Estimates from a network trained on simulations for real and hypothetical materials

* Cd3MnSe4 (space group P-43m): ML-r2SCAN+rVV10 splitting between the lowest CB and the next like-spin CB 1.3 eV
* SrTaSbO6 (space group P-31c, no. 163): ML-DFT-r2SCAN universal anisotropy index A^U 1.2